ML estimates (not calculations):

Cr9Ti10O20 (space group P-1) / ML-r2SCAN+U / bulk modulus: 167 GPa